Estimates, from a fitted model

# ML-estimated Debye temperature [K]; ML-estimated α_L [10⁻⁶ K⁻¹]
AlSb₃ | 223 12.7
CuFe₂O₆ | 459 12.9
Eu₇Ni₄Sn₁₃ | 211 16.4
Cd4S6Cl6O13 | 202 22.7
tetragonal Ge₂In₄LaRh (P4/mmm) | 228 14.7
BaZnHgPF3 | 235 18.1
LaRh2Si2 | 362 10.8
Mg₀.₇₂Al₀.₂₈B₂ | 999 7.7